{"compound": "MgGeTe2", "space_group": "R3m", "method": "ML-r2SCAN+rVV10", "mean lattice thermal conductivity with one isotope of each element at 300 K by the Boltzmann equation in r2SCAN [W/(m K)]": 2.07}
{"compound": "Na3CdP", "space_group": "P4/nmm", "method": "ML-r²SCAN", "bulk modulus [GPa]": 22.7}
{"compound": "ZnTe(001) contacted by TaNi2", "method": "ML-r²SCAN", "interface energy [J/m²]": 1.28}
{"compound": "Y4Ti5Zr2Rh9B16", "space_group": "R-3m", "method": "ML-GGA-PBEsol", "estimated band gap [eV]": 0.00}
{"compound": "MnSn", "space_group": "P2_13", "system": "neutral Sn vacancy (V_Sn), tin-rich environment", "method": "ML-r²SCAN", "formation energy [eV]": 0.80}
{"compound": "magnesium carbonate", "space_group": "R-3c", "system": "B at an interstitial site (B_i), under the most favorable growth conditions for the defect", "method": "ML-r2SCAN with HSE06 band edges", "remark": "further charges may be stable", "formation energy with Fermi level in mid gap [eV]": 5.41}
{"compound": "Ge–amorphous Sc0.8Ti0.2O1.6 interface", "method": "ML-r2SCAN with hybrid band edges", "remark": "a learned potential made the glass; this method failed a lab check", "electron barrier [eV]": 2.19}
{"compound": "Gd3GaO6(110) (Cmc2_1) on a BaTiO3(100) (Amm2) substrate", "method": "ML-r2SCAN+rVV10", "remark": "this method failed a lab check", "work of separation [J/m²]": 1.83}
{"compound": "GaN–amorphous La0.7Y0.3O1.29N0.14 interface", "method": "ML-r2SCAN with hybrid band edges", "remark": "a learned potential made the glass; this method failed a lab check", "electron barrier [eV]": 1.20}
{"compound": "In0.6875Ga0.3125As/Al0.25Ga0.75As0.375Sb0.625 heterojunction, pseudomorphic on InP(001)", "method": "ML-HSE06 with spin–orbit coupling", "remark": "this method failed a lab check", "electron barrier from the first layer into the second [eV]": 0.88}
{"compound": "Sb(0001)/PtCoO2(11−20) stack", "method": "ML-r2SCAN+rVV10", "remark": "this method failed a lab check", "work of separation [J/m²]": 1.12}
{"compound": "Tm(SO4)(OH)", "space_group": "P2_1/c", "method": "ML-r²SCAN", "remark": "without LO-TO splitting", "highest zone-center phonon [cm-1]": 3775}